Subject: Ba0.9Cu0.1Se ML-estimated band gap
Hi, the value is 2.50 electron volts.